Q: What does ML-r²SCAN give for a BaBi/a-Al$_{2}$O$_{3}$ stack (remark: a learned potential made the glass; this method failed a lab check)?
A: The EWF is 3.39 eV.

Task: estimate the ML-r²SCAN result for Al$_{3}$Ni$_{4}$Rh$_{2}$ (space group No. 12).
Answer: plasma frequency ω$_{p}$ 3.73 eV